Surrogate-model predictions

crystal; method; remark; result
hexagonal PdTe(101̄0)/hexagonal Be(101̄1) junction; ML-r2SCAN+rVV10; -; separation work 1.72 J/m^2
tetragonal Bi₂MgO₆(110)/cubic K₂PtCl₆(110) junction; ML-r2SCAN+rVV10; -; separation work 0.42 J/m^2
orthorhombic Nb₂C(100)/tetragonal CsAgO(110) junction; ML-r2SCAN+rVV10; this method failed a lab check: work of separation; separation work 2.25 J/m^2
cubic Pd(111)/tetragonal Na₂HgO₂(110) junction; ML-r2SCAN+rVV10; this method failed a lab check: work of separation; separation work 1.23 J/m^2
Pm-3m HfRu(110) on P3221 CaIr2P2(10-10); ML-r2SCAN+rVV10; this method failed a lab check: work of separation; separation work 2.66 J/m^2
R-3c InF3(01-12) on R-3m Ba3V2O8(0001); ML-r2SCAN+rVV10; -; separation work 0.39 J/m^2
Ca(001)/LaB₆(111) (calcium hexaboride type); ML-r2SCAN+rVV10; this method has passed no lab check, and failed one on pairs that react; ideal work of separation (W_sep) 1.43 J/m^2
Fm-3m Cu(100) on P-3m1 Sb2Te(0001); ML-r2SCAN+rVV10; -; separation work 1.37 J/m^2
hexagonal LiPd(0001)/rhombohedral ZnTiO₃(101̄4) junction; ML-r2SCAN+rVV10; this method failed a lab check: work of separation; separation work 2.07 J/m^2
tetragonal V₃B₂(100)/tetragonal RuO₂(100) junction; ML-r2SCAN+rVV10; -; separation work 5.48 J/m^2
Y(0001)/Ti-terminated Ti₂AlC(0001) (211 MAX type); ML-r2SCAN+rVV10; this method has passed no lab check, and failed one on pairs that react; ideal work of separation (W_sep) 3.05 J/m^2
cubic RhSi(111)/trigonal Tm₂O₂S(0001) junction; ML-r2SCAN+rVV10; this method failed a lab check: work of separation; separation work 1.79 J/m^2
In(101)/ZrO₂(110) (polar orthorhombic hafnia structure); ML-r2SCAN+rVV10; this method failed a lab check: a work of adhesion's change between two substrates; ideal work of separation (W_sep) 0.82 J/m^2
hexagonal Zr(101̄1)/tetragonal LaSF(001) junction; ML-r2SCAN+rVV10; this method failed a lab check: work of separation; separation work 2.07 J/m^2
tetragonal CuMnAs(001)/tetragonal CoPt(100) junction; ML-r2SCAN+rVV10; -; separation work 3.74 J/m^2
I4/mmm In(101) on C2/m NbAs2(10-1); ML-r2SCAN+rVV10; -; separation work 1.25 J/m^2